Rough figures, taken from calculations and perturbed at random

crystal & space group & case & functional & remark & result \\
\hline
diamond & - & S at a site normally held by C adjacent to As at a site normally held by C & approximate HSE06 & As_C–S_C(-1) has rearranged away from the named sites; the host may rearrange around As_C–S_C(-1) & binding energy at E_F = the conduction band's bottom 4.47 eV \\
2H-MoS2 & - & W at a Mo site beside C substituting for S & approximate HSE06 & - & binding energy of the complex formed via C_S(0) + W_Mo(0) → C_S–W_Mo(0) 0.27 eV \\
InGaZnO4 & P2/m & Zn on the Ga sublattice in the first coordination shell of Zn occupying one Ga site, an ordered alloy & approximate HSE06 & - & binding energy (positive if they attract) (Zn_Ga(-1) + Zn_Ga(0) → Zn_Ga–Zn_Ga(-1)) 0.14 eV \\
germanium & - & As substituting for Ge paired with a single P atom replacing Ge at nearest-neighbour distance & approximate HSE06 & - & binding energy (positive if they attract) (As_Ge(+1) + P_Ge(+1) → As_Ge–P_Ge(+2)) -0.92 eV \\
4H-SiC & - & complex of silicon at a carbon site and a F_i interstitial & approximate HSE06 & - & binding energy, neutral complex from neutral partners 1.46 eV \\
hexagonal La2O3 & - & complex of N at an O site and a H_i interstitial & approximate HSE06 & N_O–H_i(+5) may not be converged; N_O(+4) may not be converged & association energy for N_O(+4) + H_i(+1) → N_O–H_i(+5) 0.09 eV \\
monoclinic HfO2 & - & Mg on the Hf site beside Ca on the Hf site & approximate HSE06 & the host may rearrange around Ca_Hf–Mg_Hf(-2) & binding energy (positive if they attract) (Ca_Hf(-2) + Mg_Hf(0) → Ca_Hf–Mg_Hf(-2)) 1.28 eV \\
w-AlN & - & complex of substitutional Be on the Al sublattice and a V_Al vacancy & approximate HSE06 & Be_Al–v_Al can rearrange into a lower defect; v_Al can rearrange into a lower defect & binding energy of the pair in charge state -3 -0.2 eV \\
tetragonal SrTiO3 & - & interstitial H atom adjacent to Mg at a site normally held by Ti & approximate HSE06 & sensitive to the host's soft mode; the perfect host can distort, which the reference lacks & pair binding energy for a Fermi level at mid-gap -0.13 eV \\
β-Si3N4 & - & vacancy left by a missing N atom immediately neighbouring a single B atom replacing Si & approximate HSE06 & - & Fermi-level-dependent binding energy at mid-gap 3.29 eV \\
rutile SnO2 & P42/mnm & Al on Sn's site next to Ga on Sn's site & approximate HSE06 & - & binding energy for E_F pinned at the conduction band's bottom -0.1 eV \\
zinc-blende CdTe & - & In occupying one Cd site and a single H interstitial side by side & approximate HSE06 & - & complex binding energy with E_F at the valence band's top -0.3 eV \\
h-BN & - & substitutional N on the B site in the first coordination shell of H at an interstitial site & approximate HSE06 & - & binding energy (positive if they attract) (N_B(0) + H_i(+1) → N_B–H_i(+1)) 0.74 eV \\
α-Al2O3 & - & C on O's site next to N on O's site & approximate HSE06 & - & fixed-charge binding energy (q = -2) 0.05 eV \\
rock-salt MgO & - & F_O-Sc_Mg complex & approximate HSE06 & - & binding energy (attraction positive) for F_O(+1) + Sc_Mg(0) + e⁻ → F_O–Sc_Mg(0) -0.14 eV \\
cubic ZnS & - & nearest-neighbour configuration of a vacant S site and a vacancy on the Zn sublattice & approximate HSE06 & - & binding energy for v_S(0) + v_Zn(-2) → v_S–v_Zn(-2) 1.03 eV \\
quartz-type GeO2 & - & O monovacancy directly beside Y at a site normally held by Ge & approximate HSE06 & a lower state of Y_Ge–v_O(+2) may be missing; Y_Ge can rearrange into a lower defect & binding energy (positive if they attract) (Y_Ge(0) + v_O(+2) → Y_Ge–v_O(+2)) 1.8 eV \\
diamond cubic Si & Fd-3m & N_Si-V_Si complex & approximate HSE06 & - & binding energy for all-neutral constituents 2.47 eV \\
wurtzite GaN & P63mc & Cd on Ga's site next to Li on Ga's site & approximate HSE06 & the host may rearrange around Cd_Ga–Li_Ga(+1) & Fermi-level-dependent binding energy at the valence band's top 0.83 eV \\
anatase TiO2 & I41/amd & Nb on Ti's site next to interstitial H & approximate HSE06 & - & binding energy (positive if they attract) (Fermi level at the host's own trapped hole's level) -0.08 eV \\
fluorite CaF2 & - & H_i interstitial beside Y replacing a Ca atom & approximate HSE06 & - & pair binding energy (Y_Ca(+1) + H_i(-1) → Y_Ca–H_i(0)) 0.49 eV \\
cubic In2O3 & - & nearest-neighbor pair of a F atom at an interstitial site and a N atom occupying an O site & approximate HSE06 & N_O–F_i can rearrange into a lower defect; F_i can rearrange into a lower defect & binding energy (positive if they attract) (N_O(-1) + F_i(-1) → N_O–F_i(-2)) -0.61 eV \\
monoclinic ZrO2 & - & substitutional Hf on the Zr sublattice beside a Ge atom occupying a Zr site & approximate HSE06 & - & binding energy (positive if they attract) (between neutral defects) -0.07 eV \\
bixbyite Y2O3 & - & O vacancy as a nearest neighbour of the Y monovacancy & approximate HSE06 & - & pair binding energy (v_O(0) + v_Y(-3) → v_O–v_Y(-3)) 0.08 eV \\